Calculated results with some random noise added

[approximate HSE06] diamond cubic Si in Fd-3m, S on Si's site next to interstitial Ni: binding energy for S_Si(+1) + Ni_i(0) → S_Si–Ni_i(+1) = 0.51 eV